Surrogate-model predictions

| Crystal | Symmetry | System | Method | Result |
|---|---|---|---|---|
| aluminium arsenide | - | complex of a C-for-Al substitution and Na at an interstitial site | ML-predicted HSE06 | E_bind (neutral defects, positive if bound) 1.31 eV |
| Cu2O | Pn-3m | F on O's site next to interstitial C | ML-predicted HSE06 | E_bind (neutral defects, positive if bound) 1.49 eV |
| monoclinic HfO2 | P21/c | Be on Hf's site next to N on O's site | ML-predicted HSE06 | E_bind (Be_Hf^0 + N_O^+3 → (Be_Hf–N_O)^+3, positive if bound) 4.65 eV |
| magnesium monoxide | - | complex of an Al-for-Mg substitution and a Mn-for-Mg substitution | ML-predicted HSE06 | E_bind (Al_Mg^+1 + Mn_Mg^-1 → (Al_Mg–Mn_Mg)^0, positive if bound) 0.62 eV |
| CuAu-I ordered InGaAs2 | P-4m2 | N on As's site next to W on Ga's site, an ordered alloy | ML-predicted HSE06 | E_bind (neutral defects, positive if bound) 0.28 eV |
| rhombohedral LaAlO3 | R-3c | Ni on La's site next to a vacancy of O | ML-predicted HSE06 | E_bind (Ni_La^0 + V_O^+2 → (Ni_La–V_O)^+2, positive if bound) 0.67 eV |
| elemental silicon | - | complex of a substitutional Se atom and vanadium at an interstitial site | estimated HSE06 | E_bind (Fermi level in the middle of the gap, positive if bound) 0.89 eV |
| C | Fd-3m | interstitial H next to interstitial Na | surrogate HSE06 | E_bind (H_i^0 + Na_i^+1 → (H_i–Na_i)^+1, positive if bound) 0.48 eV |
| A-type lanthanum sesquioxide | - | complex of a Hf-for-La substitution and a Ta-for-La substitution | ML-HSE06 | E_bind (Hf_La^-1 + Ta_La^-2 → (Hf_La–Ta_La)^-3, positive if bound) 0.38 eV |
| θ-aluminum(III) oxide | - | complex of a N-for-O substitution and a Sn-for-Al substitution | ML-predicted HSE06 | E_bind (N_O^-1 + Sn_Al^+1 → (N_O–Sn_Al)^0, positive if bound) 1.41 eV |
| gallium(III) antimonide | - | complex of a F-for-Sb substitution and H at an interstitial site | ML-HSE06 | E_bind (F_Sb^0 + H_i^-1 → (F_Sb–H_i)^-1, positive if bound) 1.53 eV |
| monoclinic ordered Hf0.5Zr0.5O2 | Pc, #7 | complex of a Ge-for-Zr substitution and a P-for-Hf substitution, an ordered alloy | estimated HSE06 | E_bind (Fermi level at the conduction band minimum, positive if bound) -0.18 eV |
| beta-gallium sesquioxide | - | complex of a C-for-O substitution and Mn at an interstitial site | ML-estimated HSE06 | E_bind (C_O^0 + Mn_i^+2 → (C_O–Mn_i)^+2, positive if bound) 0.79 eV |
| zinc-blende InP | F-43m | Mg on In's site next to interstitial K | estimated HSE06 | E_bind (Mg_In^-1 + K_i^+1 → (Mg_In–K_i)^0, positive if bound) 0.42 eV |
| tetragonal strontium titanium trioxide | - | complex of a Fe-for-Ti substitution and a Sc-for-Ti substitution | surrogate HSE06 | E_bind (neutral defects, positive if bound) 0.58 eV |
| β-trisilicon tetranitride | - | complex of a Sb-for-Si substitution and Li at an interstitial site | ML-HSE06 | E_bind (neutral defects, positive if bound) 3.48 eV |
| 2H-moly disulfide | - | complex of an Al-for-Mo substitution and a Li-for-Mo substitution | ML-estimated HSE06 | E_bind (neutral defects, positive if bound) 1.05 eV |
| alpha-quartz silicon(IV) oxide | - | complex of a Li-for-Si substitution and a Te-for-O substitution | ML-estimated HSE06 | E_bind (Li_Si^0 + Te_O^0 → (Li_Si–Te_O)^0, positive if bound) 6.52 eV |
| zinc-blende Si0.5Ge0.5 | - | complex of a C-for-Si substitution and an O-for-Si substitution, an ordered alloy | ML-estimated HSE06 | E_bind (C_Si^0 + O_Si^-1 → (C_Si–O_Si)^-1, positive if bound) 0.38 eV |
| gallium mononitride | - | complex of a Fe-for-Ga substitution and a native Ga interstitial | estimated HSE06 | E_bind (neutral defects, positive if bound) 2.39 eV |
| bixbyite yttrium sesquioxide | - | complex of a Cl-for-O substitution and a Hf-for-Y substitution | estimated HSE06 | E_bind (Cl_O^0 + Hf_Y^+1 → (Cl_O–Hf_Y)^+1, positive if bound) 0.41 eV |
| wurtzite beryllium monoxide | - | complex of a Ge-for-Be substitution and a P-for-O substitution | ML-predicted HSE06 | E_bind (Ge_Be^+2 + P_O^+1 → (Ge_Be–P_O)^+3, positive if bound) -0.52 eV |
| aluminium nitride | - | complex of a Mn-for-Al substitution and Mn at an interstitial site | ML-predicted HSE06 | E_bind (Fermi level at the valence band maximum, positive if bound) -0.84 eV |
| 2H-WS2 | P63/mmc | interstitial H next to interstitial K | ML-predicted HSE06 | E_bind (H_i^-1 + K_i^+1 → (H_i–K_i)^0, positive if bound) 0.94 eV |